Estimated by a model fitted to DFT

Task: estimate the ML-r²SCAN+rVV10 result for FePt(101) with a PtTe(0001) overlayer.
Answer: work of separation W_sep 1.6 J/m2

Q: What does ML-r²SCAN+rVV10 give for the ZrSi(111) (FeB structure)/Mo(110) interface (remark: this method has passed no lab check, and failed one on pairs that react)?
A: The work of separation W_sep is 4.2 J/m2.